Note: every value here is a machine-learned estimate of the named method's result; none was calculated or measured. Some random noise has been added.

The short answer is that the estimated HSE06 defect binding energy (pair and separate parts all uncharged, positive means bound) for the first-neighbour pair formed by Sb at a site normally held by O and the Si_O substitutional defect in θ-Al2O3 is 0.9 eV.
The predicted pairing energy (isolated neutral defects minus neutral pair, positive if bound) for the nearest-neighbour pair of substitutional Cu on the Hf site and the Si monovacancy in HfSiO4, using estimated HSE06, is about 0.1 eV.
Density functional theory with estimated HSE06 puts the defect binding energy (pair and separate parts all uncharged, positive means bound) for an interstitial F atom and the P-on-N substitution in adjacent positions in the cubic BN lattice at 1.8 eV.
This section concerns a pair of adjacent defects in WS2 (P63/mmc) comprising one F atom in place of a host S atom and an interstitial H atom, whose binding energy (drop in energy from two distant neutral defects to one neutral pair) in estimated HSE06 is 0.7 eV.
In the case of the 1NN complex of Se substituting for O with one Al atom in an interstitial position in α-Al2O3, the neutral-pair binding energy (positive when the pair is more stable than its separate neutral parts) from estimated HSE06 is -0.30 eV.
For the complex binding energy (sum of the two neutral formation energies minus that of the neutral pair) for substitutional C on the P site and one Zn atom in an interstitial position on neighbouring sites in zinc-blende GaP, the estimated HSE06 value is 2.0 eV.
Estimated binding energy (cost of moving the two defects far apart, all species neutral) for a vacancy left by a missing F atom as a nearest neighbour of the Sn-on-Ca substitution in CaF2 (estimated HSE06): about 0.51 eV.
Our estimated HSE06 estimate of the neutral-pair binding energy for interstitial Ta and the W interstitial side by side in hafnon, HfSiO4 is about 1.5 eV.
Here the neutral-state binding energy for the nearest-neighbour pair of an extra O atom between lattice sites and an interstitial H atom in hafnon, HfSiO4 is given by estimated HSE06 as 3.3 eV.
The estimated HSE06 result for the complex binding energy (sum of the two neutral formation energies minus that of the neutral pair) of a pair of adjacent defects in monoclinic HfO2 comprising the H_O substitutional defect and one Cd atom in place of a host Hf atom is 2.1 eV.
